Crystal & Method & Density [g/cm³] \\
\hline
T2-Nb5B2Si & ML-r2SCAN & 7.54 \\